# Properties predicted by machine learning for possibly hypothetical materials (not first-principles results)

With ML-r2SCAN, we obtain for a (111)-oriented surface of cubic BiRh (Pm-3m, No. 221) a vacuum work function of 4.24 eV. With ML-r2SCAN, we obtain for a Nb3Ti gate on a-HfO2 (remark: a learned potential made the glass) an unrelaxed W_ad of 3.40 J/m^2. Calculations on the (001) surface of MgZr4In (C2/m) with ML-RPBE yield a ΔE_H (RPBE) of -0.87 eV. With ML-DD-r2SCANH, we obtain for orthorhombic SnBi2Te4 (Cmcm, No. 63) a predicted band gap of 0.43 eV. With ML-r2SCAN+rVV10, we obtain for rhombohedral KDyS2(10-14) on cubic PoO2(111) (remark: this method failed a lab check) a work of separation per unit area of 0.89 J/m^2. With ML-HSE06+SOC, we obtain for an In0.3125Ga0.6875As0.75Sb0.25/Al0.4375In0.5625P heterostructure grown on AlAs0.8125P0.1875(001) (remark: this method failed a lab check) a valence band offset E_v(In0.3125Ga0.6875As0.75Sb0.25) − E_v(In0.5625Al0.4375P) of 1.23 eV. Calculations on barium in ruthenium at 550 K with ML-r2SCAN yield a ΔG_seg (bulk → GB) of -1.93 eV. Calculations on monoclinic Ti2MgTe2Se2 (C2/m, No. 12) with ML-r2SCAN yield a predicted band gap of 0.00 eV. Calculations on orthorhombic AgPdSrBa (Amm2, No. 38) with ML-r2SCAN yield a predicted band gap of 0.00 eV. Calculations on melt-quenched amorphous Si14Se59Te27 with ML-r2SCAN+D3 (remark: a learned potential made the glass) yield a ΔE_f of -0.11 eV per atom. Calculations on a (103)-oriented surface of tetragonal MnCu3Se4 (I-42m, No. 121) with ML-r2SCAN yield a vacuum work function of 5.72 eV. Calculations on orthorhombic MnLa4Te3 (Cmmm, No. 65) with ML-r2SCAN+rVV10 yield a plasma frequency of 2.05 eV. Calculations on ZrSe2 monolayer/Ag(111) with ML-r2SCAN+rVV10 with HSE06 band edges (remark: this method failed a lab check) yield an n-SBH of 0.21 eV. With ML-r2SCAN+rVV10, we obtain for fcc Cu(111) on fcc Cu(110), fit 4 (remark: this method failed a lab check) a work of separation per unit area of 3.34 J/m^2. Calculations on trigonal ordered HfCd0.5Zn0.5AsN (P3, No. 143) with ML-HSE06 yield a predicted band gap of 0.57 eV. Calculations on a (10-1)-oriented surface of monoclinic N4O4 (P2_1/c, No. 14) (from the bulk band edges) with ML-HSE06 yield a VBM depth below vacuum of 8.43 eV.